Surrogate-model predictions

| compound | symmetry | system | method | remark | result |
|---|---|---|---|---|---|
| zinc-blende SiGe | - | defect pair of an O atom occupying a Si lattice site and a P atom occupying a Si lattice site, long-range-ordered alloy | ML-hybrid DFT (HSE06) | shallow levels aren't counted | ε(+/2+) − Ev 0.01 eV |
| 4H-SiC | - | defect pair of a Ti atom occupying a Si lattice site and a Ti atom occupying a Si lattice site | ML-predicted hybrid DFT (HSE06) | shallow levels aren't counted | ε(-/0) − Ev 2.85 eV |
| monoclinic HfO2 | - | defect pair of an Al atom occupying a Hf lattice site and a B atom occupying a Hf lattice site | surrogate hybrid DFT (HSE06) | shallow levels aren't counted | ε(2-/0) − Ev 1.51 eV |
| bixbyite In2O3 | Ia-3 | Hf on In's site next to a vacancy of In | ML-hybrid DFT (HSE06) | shallow levels aren't counted | ε(+/2+) − Ev 0.49 eV |
| α-Al2O3 | - | defect pair of an In atom occupying an Al lattice site and a Si atom occupying an O lattice site | ML-predicted hybrid DFT (HSE06) | shallow levels aren't counted | ε(2-/-) − Ev 5.06 eV |
| wurtzite GaN | P63mc | defect pair of a Mo atom occupying a Ga lattice site and a S atom occupying a N lattice site | ML-estimated hybrid DFT (HSE06) | shallow levels aren't counted | ε(0/+) − Ev 3.05 eV |
| beta-Si3N4 | - | defect pair of a Sc atom occupying a Si lattice site and a Zr atom occupying a Si lattice site | ML-hybrid DFT (HSE06) | shallow levels aren't counted | ε(0/+) − Ev 0.19 eV |
| rutile GeO2 | - | defect pair of an As atom occupying a Ge lattice site and a Cu atom occupying a Ge lattice site | estimated hybrid DFT (HSE06) | shallow levels aren't counted | ε(0/+) − Ev 0.48 eV |
| alpha-quartz SiO2 | - | defect pair of Li in an interstitial position and Li in an interstitial position | estimated hybrid DFT (HSE06) | shallow levels aren't counted | ε(0/2+) − Ev 4.97 eV |
| cubic Y2O3 | Ia-3 | defect pair of a Si atom occupying an Y lattice site and N in an interstitial position | ML-estimated hybrid DFT (HSE06) | shallow levels aren't counted | ε(+/2+) − Ev 2.35 eV |
| wurtzite AlN | P63mc | Mn on Al's site next to Mn on Al's site | ML-estimated hybrid DFT (HSE06) | shallow levels aren't counted | ε(-/0) − Ev 2.37 eV |
| monoclinic ZrO2 | P21/c | defect pair of a C atom occupying an O lattice site and Li in an interstitial position | ML-estimated hybrid DFT (HSE06) | shallow levels aren't counted | ε(5+/7+) − Ev 2.31 eV |
| c-Si | - | defect pair of Cu in an interstitial position and Ni in an interstitial position | surrogate hybrid DFT (HSE06) | shallow levels aren't counted | ε(0/+) − Ev 0.97 eV |
| monoclinic InGaZnO4 | P2/m | defect pair of a Be atom occupying an In lattice site and a Mn atom occupying an In lattice site, long-range-ordered alloy | ML-estimated hybrid DFT (HSE06) | shallow levels aren't counted | ε(+/2+) − Ev 0.11 eV |
| hexagonal La2O3 | P-3m1 | Sc on La's site next to Sc on La's site | ML-hybrid DFT (HSE06) | shallow levels aren't counted | ε(0/+) − Ev 0.63 eV |
| zinc-blende CdTe | F-43m | I on Te's site next to a vacancy of Te | surrogate hybrid DFT (HSE06) | shallow levels aren't counted | ε(+/3+) − Ev 0.79 eV |
| molybdenite (MoS2) | P63/mmc | defect pair of a Ba atom occupying a Mo lattice site and a Ti atom occupying a Mo lattice site | ML-estimated hybrid DFT (HSE06) | shallow levels aren't counted | ε(2-/-) − Ev 0.78 eV |
| cubic MgO | Fm-3m | defect pair of a F atom occupying an O lattice site and a S atom occupying an O lattice site | ML-estimated hybrid DFT (HSE06) | shallow levels aren't counted | ε(+/3+) − Ev 0.24 eV |
| C | Fd-3m | Mg on C's site next to interstitial Co | ML-predicted hybrid DFT (HSE06) | shallow levels aren't counted | ε(0/+) − Ev 1.6 eV |
| cubic BN | - | defect pair of a Na atom occupying a B lattice site and C in an interstitial position | surrogate hybrid DFT (HSE06) | shallow levels aren't counted | ε(2-/-) − Ev 4.13 eV |
| anatase TiO2 | - | defect pair of a C atom occupying an O lattice site and H in an interstitial position | estimated hybrid DFT (HSE06) | shallow levels aren't counted | ε(5+/7+) − Ev 2.32 eV |
| rutile SnO2 | P42/mnm | defect pair of C in an interstitial position and Cr in an interstitial position | ML-hybrid DFT (HSE06) | shallow levels aren't counted | ε(0/+) − Ev 2.62 eV |
| zinc-blende GaAs | F-43m | Mo on Ga's site next to Ta on Ga's site | ML-estimated hybrid DFT (HSE06) | shallow levels aren't counted | ε(0/+) − Ev 0.97 eV |
| cubic CaF2 | - | defect pair of an As atom occupying a F lattice site and a P atom occupying a F lattice site | ML-hybrid DFT (HSE06) | shallow levels aren't counted | ε(4-/2-) − Ev 7.15 eV |